According to ML-r2SCAN, a-SiO2/a-HfO2 (oxide layer: 75% Ge + 25% Tl) (remark: a learned potential made the glass; this method failed a lab check; the HfO2 is largely crystalline) has a threshold shift of -0.508 V.
According to ML-r2SCAN, Al and S on each other's sites in S4Al3 (P6/mmm) (charge: 0) has an energy to exchange two nearby atoms of 5.55 eV.